Estimates, from a fitted model

ML-estimated formation enthalpy [eV/atom]
NaO12P4Yb -2.76
Mg2Fe 0.03
Rb2TeH6SeO10 -1.26
H3Ca -0.47
Na2TiB3Br9Cl6 -1.18
Mn3In2(GeO4)3 -2.03
Ti0.25Zr0.25Hf0.25Sn0.075Pt0.175O2 -2.93
GdCo0.25Tl0.75O2.968 (Pnma) -2.40
HfSr0.45Ca0.05N0.35 -0.66
CrS3 -0.63
Ti0.4Hf0.6O2 -3.58
IrW2O9 -1.65
Mn0.6Pd0.4O2.16H0.32 -1.29
LiAg2ClO -0.99
MgPt2 -0.60
Cu0.92Ni2.0079Au0.0621S4 -0.41
Zr3Nb -0.06
Rb3TbCl6 -2.42
TmAuMn -0.58
SrGa2S4 -1.39
Hf2Ni2SbRu -0.64
BrOSb (P21/c) -1.13
Ni0.01Cr0.99N0.97 (Fm-3m) -0.72
Cs9La3NiCl20 -2.33